Surrogate-model predictions

surrogate hybrid DFT (HSE06) gives the complex formed by arsenic substituting for nitrogen and interstitial manganese in GaN a binding energy (Fermi energy at the valence band edge, positive if bound) of 0.02 eV.
ML-hybrid DFT (HSE06) gives the complex formed by sodium substituting for aluminum and niobium substituting for aluminum in theta-Al$_2$O$_3$ (remark: shallow levels aren't counted) a (2+/+) thermodynamic transition level above the valence band edge of 0.35 eV.
estimated hybrid DFT (HSE06) gives As on Hf's site next to F on O's site in HfO2 (space group Pca21) a binding energy (neutral pair from neutral constituents, positive if bound) of 3.11 eV.
estimated hybrid DFT (HSE06) gives the complex formed by selenium substituting for carbon and interstitial oxygen in 4H-SiC (space group P6$_3$mc, no. 186) a binding energy ($\mathrm{Se_{C}}$[2+] + $\mathrm{O_{i}}$[2−] ⇌ ($\mathrm{Se_{C}}$-$\mathrm{O_{i}}$)[0], positive if bound) of 2.11 eV.
ML-hybrid DFT (HSE06) gives the complex formed by interstitial iron and interstitial sodium in Si (remark: shallow levels aren't counted) a (2+/+) thermodynamic transition level above the valence band edge of 0.33 eV.
estimated hybrid DFT (HSE06) predicts that the complex formed by barium substituting for zirconium and niobium substituting for zirconium in m-ZrO$_2$ (remark: shallow levels aren't counted) has a (−/2−) thermodynamic transition level above the valence band edge of 4.23 eV.
ML-hybrid DFT (HSE06) predicts that the complex formed by aluminum substituting for zirconium and tantalum substituting for zirconium in ordered Hf$_{0.5}$Zr$_{0.5}$O$_2$ (space group Pc, no. 7) (an ordered alloy) (remark: shallow levels aren't counted) has a (+/0) thermodynamic transition level above the valence band edge of 0.87 eV.
ML-predicted hybrid DFT (HSE06) predicts that N on O's site next to a vacancy of Si in alpha-quartz SiO2 (space group P3221) (remark: shallow levels aren't counted) has a (−/3−) thermodynamic transition level above the valence band edge of 5.39 eV.